A machine-learned model estimated all of the following values to approximate the stated functional; they are not calculations or measurements. Some random noise has been added.

Note that the surrogate r2SCAN segregation energy for interstitial Ag at the interface that Si(110) forms with RuO<sub>2</sub> (remark: an idealized interface) is -0.78 eV.
For P on the Ge sublattice placed at the ZrGe<sub>2</sub> (C49)-on-Ge(001) interface (remark: an idealized interface), the segregation energy (best interface site versus semiconductor bulk, negative values favour pile-up) at the surrogate r2SCAN level of theory is -1.28 eV.
Turning to ScGa<sub>2</sub> on Si(001) with F at an interstitial site at the interface (remark: an idealized interface), the surrogate r2SCAN interface segregation energy (referenced to the dopant inside the semiconductor, negative if the best interface site attracts it) amounts to -3.1 eV.
The value we adopt for the surrogate r2SCAN best-site segregation energy of interstitial Mn at the buried interface of PtSi-covered Ge(111) (remark: an idealized interface) is -2.4 eV.
Q: What is the surrogate r2SCAN energy of segregation (dopant at the optimal interface site minus dopant in the semiconductor) for substitutional Al sitting between the Cd film and the Si(111) surface (remark: an idealized interface)? A: -0.5 eV.
We report the surrogate r2SCAN bulk-to-interface transfer energy (dopant energy at the best interface site minus that in the semiconductor) for an interface between Nb<sub>5</sub>Si<sub>3</sub> and Ge(111) containing a single Ni interstitial (remark: an idealized interface) as -1.67 eV.
Note on P on the Ge sublattice at the boundary between Ge(001) and a film of Os (remark: an idealized interface): segregation energy (final minus initial energy as the dopant leaves the semiconductor interior for the best interface site) with surrogate r2SCAN is -1.4 eV.
System: substitutional Te on the Si site at the Si(111) face beneath a layer of LaIr<sub>5</sub> (relaxed from COD 1523280) (remark: an idealized interface); functional: surrogate r2SCAN; interface segregation energy: -1.5 eV.
